Surrogate-model predictions (not first-principles results):

Within ML-r2SCAN, the (011) surface of NbVMo6 (Amm2) is found to have a DFT-r2SCAN adsorption energy of atomic hydrogen of -0.91 eV.
a CdSnP$_2$(110) slab (I-42d, #122) was studied in ML-RPBE, where its ΔE_CH$_3$* (RPBE) equals 0.48 eV.
Within ML-RPBE, the (301) surface of VPt8 (I4/mmm) is found to have a RPBE-calculated hydrogen adsorption energy ΔE_H* of -0.34 eV.
Within ML-r2SCAN, a CuMg$_2$(110) slab (I4/mcm, #140) is found to have a DFT-r2SCAN CO adsorption energy of -0.75 eV.
Within ML-RPBE, a Ti$_4$PtGa$_7$Al$_4$(107) slab (Immm, #71) is found to have a RPBE-calculated hydrogen adsorption energy ΔE_H* of -0.28 eV.
an AgZn$_2$Bi$_2$(01-11) slab (P-3m1, #164) was studied in an ML model of the study of adsorption in HSE06 (starting from r2SCAN's structures), where its OH adsorption energy (HSE06) equals 0.22 eV.
a SrPd$_2$Ge$_2$(001) slab (I4/mmm, #139) was studied in ML-RPBE, where its ΔE_CO* (RPBE) equals -0.56 eV.
Within ML-r2SCAN, the (111) surface of In (Fm-3m) is found to have a DFT-r2SCAN CO adsorption energy of -0.20 eV.